Machine-learning estimates, not calculations

hexagonal GaN (gallium(III) nitride) in P63mc, no. 186, Ni_i diffusion, wurtzite, 1+ charge state by surrogate r2SCAN -> migration barrier 0.82 eV
zincblende gallium(III) arsenide, P–Co complex (P_As–Co_i) by ML-HSE06 -> binding energy (positive if they attract) (Fermi level at the valence band's top) 0.05 eV
zincblende zinc(II) selenide, S–Si complex (SSe–SiZn) by ML-HSE06 (remark: shallow levels aren't counted) -> transition level above valence band (+2/0) 1.87 eV
AlAs in F-43m, Ga migration by the interstitial mechanism, zinc-blende, charge +1 by estimated r2SCAN -> migration barrier 1.17 eV
sapphire (aluminium oxide), Ti–F complex (Ti_Al–F_i) by ML-HSE06 -> binding energy (positive if they attract) (between neutral defects) 3.3 eV
quartz (silicon dioxide) in P3221, no. 154, C–Re complex (CO–ReSi) by surrogate HSE06 -> binding energy (positive if they attract) (between neutral defects) 3.24 eV
4H-silicon carbide, N–Cr complex (N_C–Cr_i) by ML-HSE06 -> binding energy (positive if they attract) (N_C(+1) + Cr_i(-1) → N_C–Cr_i(0)) 1.09 eV
ZnO, complex of B on the Zn site and Be on the Zn site by ML-estimated HSE06 -> binding energy (positive if they attract) (B_Zn(+1) + Be_Zn(0) → B_Zn–Be_Zn(+1)) 0.03 eV
monoclinic hafnium dioxide in P21/c, no. 14, Cu–Mn complex (Cu_i–Mn_i) by ML-HSE06 -> binding energy (positive if they attract) (Cu_i(+2) + Mn_i(+2) → Cu_i–Mn_i(+4)) -0.48 eV
wurtzite AlN in P63mc, B on Al's site next to Sn on Al's site by ML-estimated HSE06 (remark: shallow levels aren't counted) -> transition level above valence band (+1/-1) 4.27 eV
monoclinic ZrO2 in P21/c, P on Zr's site next to interstitial F by ML-HSE06 -> binding energy (positive if they attract) (P_Zr(+1) + F_i(-1) → P_Zr–F_i(0)) 0.86 eV
zincblende boron arsenide, Al–C complex (AlB–CB) by ML-predicted HSE06 -> binding energy (positive if they attract) (Al_B(0) + C_B(-1) → Al_B–C_B(-1)) 0.25 eV
cubic GaSb (gallium antimonide) in F-43m, no. 216, Sn_i diffusion, zinc-blende, 2+ charge state by surrogate r2SCAN -> migration barrier 1.14 eV
monoclinic InGaZnO4 (IGZO) in P2/m, no. 10, Nb–S complex (NbGa–SO), an ordered alloy by estimated HSE06 -> binding energy (positive if they attract) (Fermi level at the valence band's top) -1.89 eV
β-Si3N4 in P63/m, C on Si's site next to C on Si's site by ML-HSE06 -> binding energy (positive if they attract) (between neutral defects) 0.48 eV
zincblende zinc telluride, Si–Ti complex (SiTe–TiZn) by ML-predicted HSE06 -> binding energy (positive if they attract) (Si_Te(-2) + Ti_Zn(0) → Si_Te–Ti_Zn(-2)) 0.17 eV
diamond-cubic germanium, C–K complex (C_i–K_i) by ML-predicted HSE06 -> binding energy (positive if they attract) (Fermi level at the valence band's top) 0.47 eV
bixbyite indium sesquioxide, Li–Ti complex (LiIn–TiIn) by estimated HSE06 (remark: shallow levels aren't counted) -> transition level above valence band (0/-1) 0.9 eV
rutile SnO2 in P42/mnm, F on O's site next to Si on Sn's site by ML-estimated HSE06 (remark: shallow levels aren't counted) -> transition level above valence band (+2/+1) 0.11 eV
zircon (ZrSiO4), F–Sc complex (FO–ScSi) by ML-predicted HSE06 -> binding energy (positive if they attract) (between neutral defects) 6.12 eV
monoclinic ordered Hf0.5Zr0.5O2 in Pc, no. 7, Ag–Ta complex (AgHf–TaZr), an ordered alloy by ML-estimated HSE06 (remark: shallow levels aren't counted) -> transition level above valence band (0/-1) 1.37 eV
periclase (magnesia), N–Sb complex (NO–SbMg) by ML-predicted HSE06 -> binding energy (positive if they attract) (N_O(-1) + Sb_Mg(+1) → N_O–Sb_Mg(0)) 1.33 eV
quartz-type germanium oxide, In–S complex (InGe–SO) by ML-predicted HSE06 -> binding energy (positive if they attract) (Fermi level at mid-gap) 0.35 eV
zincblende zinc(II) sulfide in F-43m, no. 216, Br–Si complex (BrS–SiZn) by surrogate HSE06 -> binding energy (positive if they attract) (Br_S(-1) + Si_Zn(0) → Br_S–Si_Zn(-1)) 0.82 eV